| compound | symmetry | system | method | remark | result |
|---|---|---|---|---|---|
| BiSO4F | P3, #143 | - | ML-DFT (r2SCAN) | - | total (electronic + ionic) dielectric constant 21.0 |
| a-P2O5–SnO2–SiO2–Ga2O3 (26.4 mol% P2O5, 43.2 mol% SnO2, 21.6 mol% SiO2, 8.8 mol% Ga2O3) | - | - | ML-DFT (r2SCAN) | a learned potential made the glass | static relative permittivity 7.38 |
| Sr4SbAsO | I4mm, #107 | arsenic vacancy (VAs), in the growth that favours it most | ML-r2SCAN+rVV10 with HSE06 band edges | further charges may be stable | formation energy for E_F in the middle of the band gap 0.10 eV |
| Cs2S5O16 | Amm2, #38 | - | ML-DFT (r2SCAN) | - | compression modulus 12.7 GPa |
| NaCa3CoO6 | C2, #5 | (1 0 0) slab | ML-DFT (PBEsol) | - | E_surf 0.96 J/m^2 |
| CsBaAs | P-6m2, #187 | arsenic vacancy (VAs) | ML-DD-RSH-CAM | further charges may be stable | charge-state transition level (+/0) referenced to the VBM 1.23 eV |
| film of Os(10-11) on GaSb(110) | - | - | ML-r2SCAN+rVV10 with HSE06 band edges | this method failed a lab check | n-type Schottky barrier 0.22 eV |
| a-Ge10Si8Se82 (at.%) | - | - | ML-r2SCAN+D3 | a learned potential made the glass | formation energy per atom (ΔE_f) -0.11 eV/atom |
| Ni3As | P4mm, #99 | (1 0 1) slab | ML-BEEF-vdW, on RPBE's structures | - | E_ads(S) from BEEF-vdW -1.53 eV |
| RbKNa2S2 | P4mm | (110) surface | ML-DFT (r2SCAN) | - | valence band maximum below the vacuum level 3.52 eV |
| Ga2MoO6 | Imm2, #44 | - | ML-GW (G₀W₀@r2SCAN) | - | predicted bandgap 4.66 eV |
| CrNiPt | P2_1/m, #11 | neutral nickel vacancy (VNi), Ni-rich | ML-DFT (r2SCAN) | - | formation energy E_f 1.42 eV |
| SrCaTeMoO8 | Amm2, #38 | - | ML-DFT (r2SCAN) | - | compression modulus 83 GPa |
| a-Ga19Te40S41 (at.%) | - | - | ML-r2SCAN with HSE06's shift | a learned potential made the glass; this method failed a lab check | predicted optical band gap E_g from the Tauc plot 0.72 eV |
| a-Si0.53Sr0.36Ta0.11O1.36N0.22 | - | - | ML-DFT (r2SCAN) | a learned potential made the glass | formation energy per atom (ΔE_f) -2.81 eV/atom |
| Ti4NiAu | P4/mmm | (211) surface | ML-DFT (r2SCAN) | - | work function φ 3.94 eV |
| Tl2Ti3Se6 | C2/m, #12 | - | ML-DFT (r2SCAN) | - | predicted bandgap 0.00 eV |
| Sb2Po3 | R-3m | - | ML-r2SCAN+D4 | - | predicted bandgap 0.00 eV |
| Ti2FeNiBi2 | I-42d | (110) surface | ML-DFT (r2SCAN) | - | valence band maximum below the vacuum level 4.20 eV |
| Y3RhO6 | R-3, #148 | at 300 K | ML-DFT (r2SCAN) | - | monoisotopic lattice thermal conductivity 12.0 W/(m K) |
| Sc3AlCu3PdS6 | Cmcm, #63 | (0 1 0) slab | ML-r2SCAN+rVV10 | - | E_surf 0.68 J/m^2 |
| Y6SeO12 | R-3, #148 | temperature: 300 | ML-DFT (r2SCAN) | - | isotropic average of the lattice thermal conductivity tensor at 300 K without isotopic disorder (phonon Boltzmann equation, r2SCAN meta-GGA) 5.9 W/(m K) |
| LaNbSn2 | Cmcm, #63 | (1 0 0) slab | ML-DFT (r2SCAN) | - | work function φ 3.79 eV |
| a-Lu0.9Ba0.1O1.45/monolayer MoSe2 insulator-semiconductor interface | - | - | ML-r2SCAN with hybrid band edges | a learned potential made the glass; this method failed a lab check | conduction band offset ΔE_c (positive if lower in the semiconductor) 2.92 eV |